formula	symmetry	system	method	result
PtOS	#12	-	ML-r2SCAN+rVV10	vibrational Helmholtz free energy at 50 K 61.4 meV/atom
AgTi6Sb2	#189	-	ML-r2SCAN	sound velocity vT (shear mode) 2.90 km/s
Ru2TiPu	#123	-	ML-r2SCAN	13 component of the elastic stiffness tensor in Voigt notation 111 GPa
MgGeBr4	#166	-	ML-r2SCAN+rVV10 shifted to the HSE06 gap	n⊥c (λ = 589 nm) 2.29
MgNb2SiSe2S2	#5	-	ML-r2SCAN	non-SOC r2SCAN band gap 0.65 eV
MgAlY	#59	-	ML-r2SCAN+rVV10	DOS(EF) (with SOC) 0.487 per eV per atom
Pd2Ca3Ge4	#12	-	ML-r2SCAN	absorptive part of the interband relative permittivity at 5 eV 6.52
Bi2LaO4Br	#123	point defect Ca_La	ML-r2SCAN, against HSE06's band edges	min(ET − EV, EC − ET) for the deepest defect level 0.404 eV